- TiSi$_{2}$(010) (Cmcm)/rhombohedral double perovskite Ba$_{2}$BiSbO$_{6}$(11$\bar{2}$0): ML-r²SCAN+rVV10 (remark: this method failed a lab check) work of separation 2.23 J/m²
- trigonal Hf$_{2}$CeC$_{3}$ (hafnium cerium carbide) (space group P$\bar{3}$m1, No. 164), (0001) surface plane: ML-r2SCAN meta-GGA surface energy 2.36 J/m2
- hexagonal MnIn$_{2}$GaO$_{6}$ (manganese indium gallium oxide) (space group P$\bar{6}$m2, No. 187), neutral oxygen monovacancy, O-rich: ML-r²SCAN+U formation energy 3.39 eV
- Ba2B6O9(OH)4 (space group P21): ML-r2SCAN meta-GGA hole mass 15.8 m_e
- Ca$_{5}$Ge$_{3}$/CdSe(10$\bar{1}$0): ML-r²SCAN with HSE06 band edges (remark: this method failed a lab check) electron barrier -0.36 eV
- LuSi/AlGaN$_{2}$(0001): ML-r²SCAN with HSE06 band edges (remark: this method failed a lab check) electron barrier 0.95 eV
- orthorhombic Ti$_{2}$(SeO$_{3}$)$_{2}$(SeO$_{4}$) (space group Cmc2$_{1}$, No. 36), nitrogen incorporated on the selenium sublattice: an ML model of the study of a defect (r²SCAN+rVV10, against HSE06's band edges, with one trapped carrier's self-interaction removed) (remark: further charges may be stable) defect's formation energy in mid-gap, under the growth that favours it 3.44 eV
- triclinic C$_{13}$H$_{17}$N$_{3}$O$_{4}$ (space group P$\bar{1}$, No. 2): ML-r²SCANh estimated band gap 3.52 eV
- Bi3SeS2F3 (space group P3m1): ML-r²SCAN+rVV10 estimated band gap 1.63 eV
- monoclinic intermetallic NbW$_{7}$ (space group C2/m, No. 12): ML-r2SCAN meta-GGA shear modulus 145 GPa
- Sn(101) contact to 1L-BiOI: ML-r²SCAN+rVV10 with HSE06 band edges (remark: this method failed a lab check) electron barrier -0.37 eV
- Nb (space group Im-3m), dilute Ta solute: ML-r2SCAN meta-GGA heat of solution from its element -0.01 eV
- K2BaMgSb2 (space group Pmc21): ML-r²SCAN+rVV10 estimated band gap 1.06 eV
- monoclinic Li$_{3}$ScSb$_{2}$S$_{6}$ (space group C2/m, No. 12): ML-r²SCAN+rVV10 hole mass 0.44 m_e
- triclinic Na$_{2}$CdSiO$_{4}$ (space group P$\bar{1}$, No. 2): ML-r2SCAN meta-GGA (remark: without LO-TO splitting) highest zone-center phonon frequency 946 cm-1
- KTa$_{x}$Sb$_{1-x}$O$_{3}$ (x = 0.5)/PbSnO$_{3}$ (substrate: BaTi$_{0.25}$Ge$_{0.75}$O$_{3}$(001)): an ML model of a dielectric-dependent hybrid + SOC (remark: this method failed a lab check) hole barrier from the first layer into the second -1.00 eV
- tetragonal ordered Mg$_{0.2}$Zn$_{0.8}$Cu$_{2}$Si (space group P4/mmm, No. 123): ML-r2SCAN meta-GGA formation energy 0.00 eV/atom
- monoclinic C$_{11}$H$_{13}$N$_{5}$O$_{4}$ (space group P2$_{1}$, No. 4): ML-r²SCAN+rVV10 mean electron effective mass 9.4 m_e
- KSrLaInF8 (space group P2/m): ML-r²SCAN+U and PBEsol+U electronic permittivity 2.47
- monoclinic Sr$_{6}$TeSe$_{3}$S$_{2}$ (space group C2/m, No. 12): ML-r²SCAN+rVV10 mean electron effective mass 0.40 m_e
- V4SiC2S (space group P-6m2), (0001) surface: ML-r2SCAN meta-GGA adsorption energy of H by r2SCAN -0.97 eV
- trigonal Zr$_{9}$C$_{2}$N$_{4}$(10$\bar{1}$2) (space group P$\bar{3}$c1, No. 165): an ML model of the study of adsorption in HSE06+D4 (starting from r²SCAN's structures) adsorption energy of CO by HSE06+D4 -3.44 eV
- cubic Mg$_{3}$SrIn$_{2}$Ta$_{2}$O$_{12}$ (space group Pn$\bar{3}$m, No. 224): ML-r2SCAN meta-GGA estimated band gap 3.85 eV
- chalcopyrite CuAlTe$_{2}$(001)/cubic CaSe(100): ML-r²SCAN+rVV10 with HSE06 band edges valence offset (film less substrate) -0.57 eV